MgCaPt₂ (No. 123)
functional: ML-r²SCAN
ε″ (interband, 0.75 eV): 29.7